ML estimates for known or invented materials (not simulated directly):

Q: What does ML-DFT (PBEsol) give for Pd$_{3}$Si in Pm$\bar{3}$m, no. 221?
A: The resistivity at 300 K is 38.0 μΩ cm.

Q: What does ML-DFT (r2SCAN) give for Sc4As3Se in Pm-3m?
A: The bulk modulus is 92 GPa.

Q: What does ML-r2SCAN+rVV10 give for C$_{10}$H$_{12}$MoO$_{2}$S$_{4}$ in P$\bar{1}$, no. 2?
A: The hole mass is 5.6 m_e.

Task: estimate the ML-DFT (r2SCAN) result for Mg$_{2}$ZnGa$_{2}$Fe$_{2}$ in R$\bar{3}$m, no. 166.
Answer: plasma frequency 3.44 eV

Task: estimate the ML-HSE06+D3 result for GeCd(SH)SCl in P2$_{1}$/m, no. 11.
Answer: formation energy -0.60 eV per atom

Task: estimate the ML-DFT (r2SCAN) result for non-crystalline Nb$_{0.73}$La$_{0.15}$Si$_{0.12}$O$_{2.29}$ (remark: a learned potential made the glass).
Answer: static dielectric constant 20.0

Task: estimate the ML-hybrid DFT (HSE06) result for Ta$_{2}$Mo$_{3}$Si in P6$_{3}$/mmc, no. 194.
Answer: estimated band gap 0.00 eV

Q: What does ML-r2SCAN+rVV10 give for the Nb$_{2}$AlC(10$\bar{1}$0)/Ti$_{5}$Al$_{2}$C$_{3}$(0001) interface (remark: this method failed a lab check)?
A: The work of separation is 3.47 J/m².

Task: estimate the ML-DFT (r2SCAN) result for As4O8 in C2/c (remark: without LO-TO splitting).
Answer: highest zone-center phonon frequency 930 cm⁻¹

Q: What does ML-r2SCAN+rVV10 give for bilayer SnSb2Se6 (remark: this method failed a lab check)?
A: The work of separation is 0.288 J/m².

Q: What does ML-DFT (r2SCAN) give for Fe$_{3}$Ni$_{4}$Cl in I4mm, no. 107?
A: The shear modulus is 39.0 GPa.

Task: estimate the ML-DFT (r2SCAN) result for Ta$_{2}$TiNb$_{6}$Ge$_{3}$ in P4/m, no. 83.
Answer: plasma energy in r2SCAN 3.19 eV

Task: estimate the ML-DFT (r2SCAN) result for the GeFe$_{7}$ (312) surface in P4/mmm, no. 123.
Answer: surface energy 2.23 J/m²

Task: estimate the ML model of the study of adsorption in HSE06 (starting from r2SCAN's structures) result for the Sc$_{6}$Al$_{2}$C (100) surface in Fm$\bar{3}$m, no. 225.
Answer: adsorption energy of S by HSE06 -3.88 eV

Task: estimate the ML-DFT (r2SCAN) result for Sr$_{2}$SeF$_{2}$ in P$\bar{3}$m1, no. 164.
Answer: bulk modulus 58 GPa

Task: estimate the ML-DFT (r2SCAN) result for the HgGa$_{2}$SnAs$_{4}$ (110) surface in I$\bar{4}$, no. 82.
Answer: surface energy 0.59 J/m²

Task: estimate the ML-r2SCAN+rVV10 result for the InScO$_{3}$ (10$\bar{1}$0) surface in R3c, no. 161.
Answer: surface energy 1.74 J/m²

Q: What does ML-r2SCAN+rVV10 give for P42/mnm ZnF2(100) on P42/nmc HfO2(100) (remark: this method failed a lab check)?
A: The work of separation is 1.32 J/m².

Q: What does ML-r2SCAN+D3 give for non-crystalline Ge$_{16}$Si$_{25}$Te$_{59}$ (remark: a learned potential made the glass)?
A: The estimated gap without tail states is 1.20 eV.

Task: estimate the ML-DFT (r2SCAN) result for largely disordered SrTi on amorphous HfO2 (remark: a learned potential made the glass; this method failed a lab check).
Answer: effective work function 3.31 eV

Q: What does ML-DFT (r2SCAN) give for LaZn$_{3}$As$_{3}$ in P6$_{3}$/mmc, no. 194?
A: The static dielectric constant is 27.7.

Q: What does ML-hybrid DFT (HSE06) give for ordered Sr$_{0.2}$Ba$_{0.8}$Te in I4/mmm, no. 139?
A: The electronic permittivity is 5.28.

Task: estimate the ML-r2SCANh result for LaMgAsO in P4/nmm, no. 129 (remark: without LO-TO splitting).
Answer: highest zone-center phonon frequency 456 cm⁻¹

Task: estimate the ML-DFT (r2SCAN) result for Y$_{2}$Pd$_{2}$Ge$_{3}$ in Cmcm, no. 63.
Answer: shear modulus 61 GPa